These calculated values have been blurred a little, so none is exact

ferroelectric orthorhombic hafnia, C<sub>O</sub>–N<sub>O</sub> complex
functional: approximate HSE06
association energy ((C<sub>O</sub>-N<sub>O</sub>)<sup>+1</sup> from C<sub>O</sub><sup>+2</sup> + N<sub>O</sub><sup>-1</sup>, positive means attraction): 2.57 eV

C54 titanium disilicide (space group No. 70), vacancy-mediated Ag diffusion on the Ti sublattice
functional: approximate r²SCAN
migration energy barrier along the [0 1 1] direction: 4.51 eV

zinc-blende boron nitride (space group No. 216), interstitial Al (Al<sub>i</sub>) diffusion, +3 charge state
functional: approximate HSE06
E<sub>m</sub> (3D): 2.76 eV

beta-Si3N4 (space group P63/m), B on Si's site next to Si on N's site
functional: approximate HSE06
remark: B_Si–Si_N(-2) can rearrange into a lower defect; B_Si–Si_N can rearrange into a lower defect
association energy ((B<sub>Si</sub>-Si<sub>N</sub>)<sup>-2</sup> from B<sub>Si</sub><sup>-1</sup> + Si<sub>N</sub><sup>-1</sup>, positive means attraction): 0.12 eV

orthorhombic disilicon dinitride oxide (space group No. 36), interstitial B (B<sub>i</sub>) diffusion, -1 charge state
functional: approximate r²SCAN
ΔE<sub>m</sub> for migration in the (0 0 1) plane: 3.11 eV

theta-aluminum oxide, N<sub>O</sub>–V<sub>Al</sub> complex
functional: approximate HSE06
remark: N_O–v_Al can rearrange into a lower defect
trap level E<sub>t</sub> − E<sub>v</sub> (+1/0): 2.37 eV

diamond cubic silicon (space group No. 227), C<sub>Si</sub>–P<sub>Si</sub> complex
functional: approximate HSE06
association energy (neutral pair from neutral constituents, positive means attraction): 0.09 eV

wurtzite GaN (space group P63mc), F on N's site next to P on N's site
functional: approximate HSE06
association energy (neutral pair from neutral constituents, positive means attraction): 0.99 eV

4H-SiC (space group P63mc), As on Si's site next to O on C's site
functional: approximate HSE06
trap level E<sub>t</sub> − E<sub>v</sub> (+3/+2): -0.11 eV

monoclinic ZrO2 (space group P21/c), interstitial F next to interstitial H
functional: approximate HSE06
remark: F_i–H_i can rearrange into a lower defect; F_i can rearrange into a lower defect
association energy ((F<sub>i</sub>-H<sub>i</sub>)<sup>-2</sup> from F<sub>i</sub><sup>-1</sup> + H<sub>i</sub><sup>-1</sup>, positive means attraction): 0.15 eV

rhombohedral LAO (space group No. 167), vacancy-mediated N diffusion on the O sublattice, +1 charge state
functional: approximate r²SCAN
E<sub>m</sub> (3D): 1.48 eV

β-Ga2O3 (space group C2/m), Li on Ga's site next to Si on Ga's site
functional: approximate HSE06
association energy ((Li<sub>Ga</sub>-Si<sub>Ga</sub>)<sup>+1</sup> from Li<sub>Ga</sub><sup>0</sup> + Si<sub>Ga</sub><sup>+1</sup>, positive means attraction): 0.75 eV

IGZO (space group No. 10), Mg<sub>Zn</sub>–F<sub>i</sub> complex, ordered mixed crystal
functional: approximate HSE06
remark: Mg_Zn–F_i(+1) can rearrange into a lower defect; Mg_Zn–F_i can rearrange into a lower defect; the host may rearrange around Mg_Zn–F_i(+1)
trap level E<sub>t</sub> − E<sub>v</sub> (+1/0): 0.29 eV

α-quartz SiO2 (space group P3221), Zr on Si's site next to a vacancy of O
functional: approximate HSE06
remark: Zr_Si–v_O(+2) may not be converged
association energy ((Zr<sub>Si</sub>-V<sub>O</sub>)<sup>+2</sup> from Zr<sub>Si</sub><sup>0</sup> + V<sub>O</sub><sup>+2</sup>, positive means attraction): 1.62 eV

wurtzite aluminum nitride, Ge<sub>Al</sub>–Li<sub>Al</sub> complex
functional: approximate HSE06
remark: at or just beyond a band edge in HSE06
trap level E<sub>t</sub> − E<sub>v</sub> (-1/-3): 5.94 eV

2H-molybdenum disulphide (space group No. 194), V<sub>Mo</sub>
functional: approximate HSE06
remark: v_Mo(-3) may not be converged
trap level E<sub>t</sub> − E<sub>v</sub> (-2/-3): 1.17 eV

bixbyite yttria (space group No. 206), interstitial Ar (Ar<sub>i</sub>) diffusion, neutral
functional: approximate HSE06
E<sub>m</sub> (3D): 2.06 eV

bulk 2H-tungsten disulfide (space group No. 194), vacancy-mediated N diffusion on the S sublattice, -1 charge state
functional: approximate r²SCAN
ΔE<sub>m</sub> for migration in the (0 0 1) plane: 2.92 eV

zircon-type hafnium silicate, Ti<sub>Hf</sub>–V<sub>Si</sub> complex
functional: approximate HSE06
remark: Ti_Hf–v_Si(-4) may not be converged; Ti_Hf–v_Si can rearrange into a lower defect; v_Si(-4) may not be converged; v_Si can rearrange into a lower defect
association energy ((Ti<sub>Hf</sub>-V<sub>Si</sub>)<sup>-4</sup> from Ti<sub>Hf</sub><sup>0</sup> + V<sub>Si</sub><sup>-4</sup>, positive means attraction): 1.09 eV

wurtzite beryllium oxide (space group No. 186), interstitial Cr (Cr<sub>i</sub>) diffusion, +3 charge state, unpaired electrons: 3
functional: approximate r²SCAN
ΔE<sub>m</sub> for migration in the (0 0 1) plane: 1.58 eV

ordered Hf<sub>0.5</sub>Zr<sub>0.5</sub>O<sub>2</sub> (space group No. 7), La<sub>Hf</sub>–Y<sub>Zr</sub> complex, ordered mixed crystal
functional: approximate HSE06
remark: the host may rearrange around La_Hf–Y_Zr(+2); the host may rearrange around La_Hf(+1); the host may rearrange around Y_Zr(+1)
association energy ((La<sub>Hf</sub>-Y<sub>Zr</sub>)<sup>+2</sup> from La<sub>Hf</sub><sup>+1</sup> + Y<sub>Zr</sub><sup>+1</sup>, positive means attraction): 1.09 eV

diamond-cubic Ge (space group Fd-3m), Ga on Ge's site next to Si on Ge's site
functional: approximate HSE06
association energy (neutral pair from neutral constituents, positive means attraction): 0.02 eV

bixbyite indium(III) oxide (space group No. 206), C<sub>O</sub>–H<sub>i</sub> complex
functional: approximate HSE06
remark: C_O–H_i(+7) may not be converged; C_O(+6) may not be converged
association energy ((C<sub>O</sub>-H<sub>i</sub>)<sup>+7</sup> from C<sub>O</sub><sup>+6</sup> + H<sub>i</sub><sup>+1</sup>, positive means attraction): -1.77 eV

B1 magnesium oxide, Sc<sub>Mg</sub>–H<sub>i</sub> complex
functional: approximate HSE06
association energy (E<sub>F</sub> at midgap, positive means attraction): -0.39 eV

carbon (space group No. 227), Be<sub>C</sub>–N<sub>C</sub> complex
functional: approximate HSE06
acceptor ionization energy (0/-1): 1.21 eV

tetragonal STO, La<sub>Sr</sub>–V<sub>Sr</sub> complex
functional: approximate HSE06
remark: sensitive to the host's soft mode; the perfect host can distort, which the reference lacks; La_Sr–v_Sr(+1) has rearranged away from the named sites; the host may rearrange around La_Sr–v_Sr(+1); the host may rearrange around v_Sr(0)
association energy (Fermi level at the host's own trapped hole's level, positive means attraction): 0.1 eV